Y₅Ru₄Cu [P4/mmm, tetragonal] | ML-r²SCAN | plasma frequency: 5.26 eV